The numbers that follow are not calculations or measurements: all are machine-learned estimates of what the specified method would give. Some random noise has been added.

The surrogate r2SCAN+rVV10 data give the relaxed separation work (lower of the values for leaving the impurity on the film or on the substrate) for rhenium(0001) on magnesium tungstate (-111) (wolframite type) with B at 3/4 monolayer coverage between them (remark: this method failed a lab check: a work of adhesion's change between two substrates) as 1.3 J/m2.
We report the surrogate r²SCAN film-substrate work of separation (including relaxation, with the impurity remaining on the surface where it is more stable) for nickel monoaluminide (110) deposited over O at 4.0 atoms per nm² on hafnium disilicide (101) (C49 type) (remark: not checked against measurements) as 1.54 J/m2.
Here the E_b for neutral defects (energy cost of separating the pair) for Br on Se's site next to Sb on Se's site in 2H-WSe2 (P63/mmc) is given by surrogate HSE as about 1.21 eV.
Entry for a vacancy decorated with one Ga and two N on adjacent substitutional sites in diamond cubic Si (Fd$\bar{3}$m) (remark: all defects neutral): surrogate HSE total binding energy = 6.4 eV.
The entry for an overlayer of nickel(111) on zirconium nitride (110) (rock salt type) with 5.6 atoms of N per square nanometre at the buried interface (remark: this method has passed no lab check, and failed one on pairs that react) records the surrogate r2SCAN+rVV10 interfacial work of separation as 3.3 J/m2.
